Surrogate-model predictions

monoclinic Ga2O3, nearest-neighbour configuration of Fe on the Ga sublattice and the C_Ga substitutional defect | estimated HSE06 | binding energy (positive if they attract) (Fermi level at the conduction band's bottom) 0.74 eV
alpha-Al2O3, P substituting for O adjacent to a single Mg atom replacing Al | ML-HSE06 (remark: shallow levels aren't counted) | energy of the +6/+5 transition above the valence band top 0.21 eV
tetragonal SrTiO3, Ge substituting for Sr and As on the O sublattice on neighbouring sites | estimated HSE06 (remark: shallow levels aren't counted) | ε(+8/+7) above the valence band maximum 0.21 eV
zinc-blende ZnTe, interstitial N atom as a nearest neighbour of the C_Te substitutional defect | surrogate HSE06 (remark: shallow levels aren't counted) | ε(-2/-3) referenced to the valence band edge 1.51 eV
w-AlN, Co interstitial directly beside one Fe atom in place of a host Al atom | ML-HSE06 (remark: shallow levels aren't counted) | transition level above valence band (+2/+1) 1.52 eV
α-quartz SiO2 (space group P3221), barium substituting for silicon paired with nitrogen in place of one oxygen atom | estimated HSE06 | equilibrium binding energy at the valence band's top 3.23 eV
zinc-blende GaAs, one Fe atom in place of a host Ga atom immediately neighbouring S occupying one As site | ML-HSE06 (remark: shallow levels aren't counted) | +1/0 ionization level above the VBM 0.04 eV
Cu2O (space group Pn-3m), Ru in interstitial configuration in the +2 charge state, cuprite | ML-r2SCAN | long-range migration barrier 1.16 eV
bulk 2H-WSe2, Ga interstitial [+1] | surrogate r2SCAN | migration barrier 1.34 eV
zinc-blende InP, Ba on In's site next to interstitial F | ML-HSE06 (remark: shallow levels aren't counted) | +1/0 level relative to the VBM 0.07 eV
ferroelectric orthorhombic HfO2, Mo on Hf's site next to interstitial H | ML-predicted HSE06 (remark: shallow levels aren't counted) | -3/-4 ionization level above the VBM 5.37 eV
LaAlO3 (space group R-3c), interstitial antimony diffusion, rhombohedral, charge +1 | ML-estimated HSE06 | migration barrier 1.07 eV
InGaAs2 (space group P-4m2), W in interstitial configuration in the 0 charge state, ordered zinc-blende | ML-estimated HSE06 | energy barrier for diffusion (excluding formation) 0.95 eV
h-BN (space group P63/mmc), nearest-neighbor pair of Mg at a B site and a Ga atom occupying a B site | surrogate HSE06 | E_B (neutral) 0.5 eV
4H-SiC (space group P63mc), substitutional selenium on the carbon sublattice beside substitutional gallium on the carbon sublattice | ML-HSE06 | binding energy (positive if they attract) (Fermi level at the conduction band's bottom) 0.18 eV
cubic Y2O3 (space group Ia-3), phosphorus in place of one yttrium atom next to zirconium on the yttrium site | ML-estimated HSE06 | neutral binding energy 0.9 eV